Predictions of a model fitted to DFT (not simulated directly).

[ML-r2SCAN+rVV10] La2AgInSe5 (space group Cmc2_1): mh* (DOS) = 1.39 m0